Estimated by a model fitted to DFT

With estimated r2SCAN, we obtain for vacancy-mediated chlorine diffusion on the oxygen sublattice in Y2O3 (yttrium sesquioxide) [Ia-3, no. 206] (bixbyite, q=+3) a migration barrier of 1.8 eV.

Calculations on vacancy-mediated phosphorus diffusion on the oxygen sublattice in MgO (magnesium monoxide) [Fm-3m, no. 225] (rock-salt, q=+1) with ML-HSE06 yield a migration barrier of 3.08 eV.